Estimates, from a fitted model

# ML-estimated band-gap energy [electron-volts]; ML-estimated bulk modulus [GPa]; ML-estimated highest optical mode frequency [cm⁻¹]; ML-estimated formation enthalpy [eV atom⁻¹]
Al2 Co1 S4 | 1.95 67 475 -1.15
O9 Si3 Sr1 Ti1 | 4.38 119 1103 -3.23
Bi1 P1 Pb1 S4 | 1.76 31.3 508 -0.42
Li4EuSn2S7 | 2.10 39.3 422 -1.28
BP0.9Sb0.1 | 1.95 164 819 -0.46
As₂S₁.₇Se₁.₃ | 2.09 15.1 353 -0.17
Cs0.2Tl0.8CeZnS3 | 2.33 37.8 354 -1.52
Cd₀.₉₅Pb₀.₀₅Br₂ | 4.35 21.5 174 -1.06
K₂Zn₀.₁₅Pd₀.₈₅Br₄ | 1.72 13.2 265 -1.41
BaNbCuTe3 | 0.46 40.3 223 -0.89
ZnTi4Cu3O12 | 1.84 201 743 -2.40
BiOBr₀.₂₃I₀.₇₇ | 1.74 39.3 471 -1.03
Cu1 In1 Se4 Si1 | 1.95 42.9 419 -0.56
I6 K2 Na1 Y1 | 3.69 12.4 181 -1.63
Cr1 Ga2 Li2 S6 | 2.32 46.6 438 -1.10
DyBSe3 | 1.97 55 739 -1.16